Estimates for ideal, clean interfaces

Tl(0001) on a MgAl$_2$Se$_4$(0001) substrate by estimated r²SCAN+rVV10 (remark: this method failed a lab check: work of separation) → ideal work of separation 0.34 J m-2
Pm-3m TiRu(100) on Fddd Sc2Se3(001) by estimated r²SCAN+rVV10 (remark: this method failed a lab check: work of separation) → ideal work of separation 1.83 J m-2
InPO$_4$(001) on a TlBr(110) substrate by estimated r²SCAN+rVV10 → ideal work of separation 0.89 J m-2
TiGa$_3$(101) on a W$_5$Si$_3$(100) substrate by estimated r²SCAN+rVV10 → ideal work of separation 2.89 J m-2
Ag(110) on a WB(001) substrate by estimated r²SCAN+rVV10 → ideal work of separation 2.22 J m-2
PrN(100) on a ScAlN$_2$(010) [wurtzite (10-10)] substrate by estimated r²SCAN+rVV10 → ideal work of separation 1.38 J m-2
La$_4$O$_4$Se$_3$(100) on a RbTmS$_2$(0001) substrate by estimated r²SCAN+rVV10 → ideal work of separation 0.59 J m-2
Al$_4$C$_3$(0001) on a TbN(100) substrate by estimated r²SCAN+rVV10 → ideal work of separation 1.32 J m-2
P63/mmc MoSe2(0001) on Imma Ca3GeO(110) by estimated r²SCAN+rVV10 → ideal work of separation 0.71 J m-2
ZrSi$_2$(010) on a LaNi$_2$(111) substrate by estimated r²SCAN+rVV10 → ideal work of separation 3.23 J m-2
BiI$_3$(0001) on a trigonal La$_2$O$_3$(0001) substrate by estimated r²SCAN+rVV10 → ideal work of separation 0.29 J m-2
Pt(001) in contact with Si-ended Mo$_3$Si(110) by estimated r²SCAN+rVV10 (remark: this method has passed no lab check, and failed one on pairs that react) → ideal work of separation 4.73 J m-2
Pt(111) in contact with Sc-ended ScB$_2$(0001) by estimated r²SCAN+rVV10 (remark: this method has passed no lab check, and failed one on pairs that react) → ideal work of separation 5.51 J m-2
HfMo$_2$(111) on a TiW(100) [bcc (100)] substrate by estimated r²SCAN+rVV10 → ideal work of separation 4.85 J m-2
LaPb$_3$(100) on a Mg$_2$SiO$_4$(010) substrate by estimated r²SCAN+rVV10 (remark: this method failed a lab check: work of separation) → ideal work of separation 1.38 J m-2
Ca(111) on a CrB$_4$(100) substrate by estimated r²SCAN+rVV10 → ideal work of separation 3.16 J m-2
CdZnTe$_2$(001) [zincblende (100)] on a PbSe(100) substrate by estimated r²SCAN+rVV10 → ideal work of separation 0.57 J m-2
Fm-3m YH2(111) on Pm-3n Nb3Sn(111) by estimated r²SCAN+rVV10 → ideal work of separation 2.2 J m-2
SrMg$_2$N$_2$(10-11) on a RbTmS$_2$(10-14) substrate by estimated r²SCAN+rVV10 → ideal work of separation 0.73 J m-2
CsAu(110) on a ScTaO$_4$(110) substrate by estimated r²SCAN+rVV10 → ideal work of separation 0.58 J m-2
Ti$_5$Si$_3$(0001) on a SiTe$_2$(0001) substrate by estimated r²SCAN+rVV10 → ideal work of separation 2.74 J m-2
Y$_5$Ge$_3$(0001) on a NiAl(110) substrate by estimated r²SCAN+rVV10 → ideal work of separation 2.36 J m-2
Bi$_2$O$_3$(010) on an AgInSe$_2$(101) substrate by estimated r²SCAN+rVV10 → ideal work of separation 0.79 J m-2
Nb$_5$Se$_4$(100) on a NdTe(100) substrate by estimated r²SCAN+rVV10 → ideal work of separation 0.52 J m-2
MoC(11-20) on a Re(10-11) substrate by estimated r²SCAN+rVV10 → ideal work of separation 6.19 J m-2
ScVO$_4$(100) on a TbPO$_4$(110) substrate by estimated r²SCAN+rVV10 → ideal work of separation 0.98 J m-2
FeNi$_3$(110) on a Cr$_3$Si(110) substrate by estimated r²SCAN+rVV10 → ideal work of separation 6.11 J m-2
CuPd(110) in contact with Mo-ended SrMoO$_3$(001) by estimated r²SCAN+rVV10 (remark: this method has passed no lab check, and failed one on pairs that react) → ideal work of separation 2 J m-2
Mg$_3$Sb$_2$(10-11) on an AgCuS(100) substrate by estimated r²SCAN+rVV10 → ideal work of separation 0.64 J m-2
P63/mcm Y5Si3(10-10) on I4/mcm Hf2Ge(101) by estimated r²SCAN+rVV10 → ideal work of separation 2.98 J m-2
RuP$_2$(010) on a trigonal Si$_3$N$_4$(10-10) substrate by estimated r²SCAN+rVV10 → ideal work of separation 2.05 J m-2
Ru$_2$Si(100) on a TaSe$_3$(10-1) substrate by estimated r²SCAN+rVV10 → ideal work of separation 1.61 J m-2